A fitted model's guesses for known or invented materials

crystal & symmetry & system & theory & remark & result \\
\hline
K2Rb2Tl2GeH8Cl4 & P63/mmc & - & ML-r2SCAN+rVV10 & - & band gap pressure coefficient -118 meV/GPa \\
Co4Fe2SSi & R-3m, #166 & - & ML-DFT-r2SCAN & - & visible transmittance T_vis at a film thickness of 10 nm 16.9 % \\
In2CrRhRu8 intermetallic & Cmmm, #65 & - & ML-r2SCAN+U & - & volume dependence of the magnetic moment, ∂ln m/∂ln V 3.16 \\
lanthanum iron silicide (LaFe4Si2) & R-3m, #166 & - & ML-DFT-r2SCAN & - & imaginary part of the dielectric constant due to interband transitions at 1 eV 31.2 \\
Rh2GaAl4TaSc6 & Cmmm, #65 & - & ML-DFT-r2SCAN & - & Poisson's ratio ν 0.290 \\
C8H7KO2S & P21/c, #14 & interstitial O, under the most favorable growth conditions for the defect & ML-r2SCAN with HSE06 band edges & further charges may be stable & formation energy (charge +2, Fermi level at VBM) 1.29 eV \\
strontium copper vanadium selenide (SrCuVSe3) & P21/m, #11 & - & ML-r2SCAN+rVV10 & - & vibrational free energy at 200 K -2.5 meV per atom \\
Pt18Pd3Al5Ta2Zr2 & Pmma, #51 & - & ML-DFT-r2SCAN & - & first (lowest) plasmon energy 18.0 eV \\